These calculated values have been blurred a little, so none is exact.

Property: conduction band lineup (WTeSe measured from ZrSe2); system: the WTeSe/ZrSe2 vdW heterojunction; approximate r2SCAN+rVV10 with HSE06 band edges value: 0.71 eV.
Property: energy barrier for three-dimensional migration; system: interstitial silicon (Si(i)) diffusion in GaP (neutral charge state); approximate r2SCAN value: about 0.9 eV.
Turning to Si0.75Ge0.25 on (110) Si with Pb substitution for either Ge or Si at the interface (1.19×10¹⁴ per cm²) (remark: the alloy is an ordered stand-in), the approximate HSE06 interface segregation energy with respect to a bulk-like site in Si0.75Ge0.25 amounts to about -0.03 eV.
Note on diffusion of platinum-site chromium via platinum vacancies in Pt (remark: In r2SCAN the guest polarises the host, so that the supercell has 14 Bohr magnetons at the lowest form, and 8 at the saddle): energy of the highest saddle point for an impurity jump with approximate r2SCAN is 0.68 eV.
Density functional theory with approximate HSE06 puts the (0/-1) CTL below the CBM for an interstitial hydrogen atom in cubic AsB at 0.60 eV.
With the approximate HSE06 functional, the pair binding energy (neutral pair from neutral constituents, isolated defects minus complex) for an oxygen vacancy defect paired with lithium substituting for zinc in OZn (remark: a level of Li_Zn(0) may be missing; Li_Zn probably holds its hole too weakly here) works out to about 2.0 eV.
